Properties predicted by machine learning for possibly hypothetical materials (not simulated directly):

ML-r2SCAN run on MoN8 (P63/mmc) finished: theoretical density = 2.14 g/cc